Surrogate-model predictions

{"compound": "cubic rubidium iodide (100) with a rhombohedral bismuth telluride (0001) overlayer", "method": "ML-predicted r2SCAN+rVV10", "work of separation [J/m2]": 0.21}
{"compound": "tetragonal tellurium dioxide (110) with a cubic cesium fluoride (110) overlayer", "method": "ML-predicted r2SCAN+rVV10", "work of separation [J/m2]": 0.52}
{"compound": "orthorhombic molybdenum trioxide (100) with an orthorhombic lanthanum gallate (001) overlayer", "method": "ML-predicted r2SCAN+rVV10", "work of separation [J/m2]": 0.56}
{"compound": "trigonal silicon nitride (10-10) with a cubic magnesium aluminate (110) overlayer", "method": "ML-predicted r2SCAN+rVV10", "work of separation [J/m2]": 3.31}